# Output of a DFT surrogate for known or invented materials (not simulated directly)

## ZnS1−xSex (x = 0.5625)/InxGa1−xP (x = 0.1875) heterojunction, strained to Ge0.9Sn0.1 (001)
ML-HSE06 with spin–orbit coupling results
predicted band gap of ZnS0.4375Se0.5625: 2.04 eV

## InP/GaAs0.1875Sb0.8125 on InP(001)
ML-HSE06 with spin–orbit coupling results
predicted band gap of InP: 1.38 eV

## In0.125Al0.125Ga0.75Sb/InP0.6875Sb0.3125 on InP(110)
ML-HSE06 with spin–orbit coupling results
predicted band gap of In0.125Al0.125Ga0.75Sb: 0.511 eV

## InxAl1−xAs (x = 0.3125)/Al0.0625Ga0.9375As0.5625Sb0.4375 heterojunction, strained to InP (001)
ML-HSE06 with spin–orbit coupling results
predicted band gap of In0.3125Al0.6875As: 1.72 eV